Learned estimates of DFT results for known or invented materials (not calculations):

Cs2RbScTe3 (C2)
functional: ML-r2SCAN+rVV10
modulus of rigidity (G): 4.42 GPa

Cs8Pb7CuO12 (P-1)
functional: ML-r2SCAN+rVV10
modulus of rigidity (G): 10.1 GPa